Machine-learning estimates, not calculations

[surrogate HSE06] 3C-SiC (F-43m), P on Si's site next to vanadium (V, which isn't a vacancy) on Si's site (remark: shallow levels aren't counted): trap level E_t − E_v (0/1+) = 1.46 eV
[estimated HSE06] theta-aluminum(III) oxide, missing Al atom complexed with the Cu interstitial (remark: shallow levels aren't counted): trap level E_t − E_v (1+/2+) = 0.64 eV
[estimated HSE06] monoclinic HfO2 (P21/c), Br on O's site next to interstitial Cu (remark: shallow levels aren't counted): trap level E_t − E_v (4+/5+) = 0.23 eV
[surrogate HSE06] diamond cubic elemental silicon, Pd at a substitutional site complexed with Pt at a substitutional site: binding energy of the complex (energy cost of separating the pair) for Pd_Si¹⁻ + Pt_Si¹⁻ → (Pd_Si-Pt_Si)²⁻ = 1.02 eV